Machine-learning estimates, not calculations

diamond-cubic germanium, migration of the cobalt interstitial, charge state +3
functional: surrogate hybrid DFT (HSE06)
migration barrier: 0.79 eV

θ-aluminium oxide, migration of the germanium interstitial, charge state +2
functional: ML-predicted hybrid DFT (HSE06)
migration barrier: 0.88 eV

anatase titania, migration of the fluorine interstitial, charge state +1
functional: ML-DFT (r2SCAN)
migration barrier: 1.64 eV

GeO2 (space group P42/mnm), B migration by the interstitial mechanism, rutile, charge +3
functional: estimated DFT (r2SCAN)
migration barrier: 1.04 eV

zinc-blende gallium(III) phosphide, migration of the tungsten interstitial, charge state 0
functional: ML-estimated DFT (r2SCAN)
migration barrier: 1.38 eV

tetragonal stannous oxide, migration of the chromium interstitial, charge state +1
functional: estimated hybrid DFT (HSE06)
migration barrier: 0.76 eV

polar orthorhombic hafnium dioxide, migration of the tellurium interstitial, charge state 0
functional: ML-predicted hybrid DFT (HSE06)
migration barrier: 1.16 eV

GaAs (space group F-43m), Sc migration by the interstitial mechanism, zinc-blende, charge +1
functional: ML-estimated DFT (r2SCAN)
migration barrier: 1.34 eV